ML-r2SCAN meta-GGA predicts that Sr<sub>3</sub>V<sub>2</sub>Au<sub>6</sub>O<sub>15</sub> (011) (Pc, monoclinic) has a surface energy of 0.58 J/m².
ML-r2SCAN+rVV10 gives K<sub>3</sub>Na<sub>2</sub>SnP<sub>3</sub> (010) (Cmce, orthorhombic) an ionization potential of 2.37 eV.
ML-r2SCAN meta-GGA gives Ti<sub>7</sub>As<sub>4</sub> (C2/m, monoclinic) a shear modulus of 69 GPa.
ML-r2SCAN+U predicts that Ti6IrNbO16 (#5) (remark: without LO-TO splitting) has a top optical phonon of 819 cm⁻¹.
ML-r2SCAN with HSE06 band edges gives Pd2As on ZnTe(110) (remark: this method failed a lab check) an electron barrier of 1.25 eV.
ML-r2SCAN meta-GGA gives AcYMg2Sb4 (P21/m) a shear modulus of 28.5 GPa.
ML-HSE06+D3 predicts that Rb<sub>6</sub>V<sub>3</sub>NiAgO<sub>12</sub> (Cmcm, orthorhombic) has a predicted band gap of 4.17 eV.
ML-r2SCAN meta-GGA predicts that TmCoGa<sub>5</sub> (P4/mmm, tetragonal) has a resistivity at 300 K of 13.5 μΩ cm.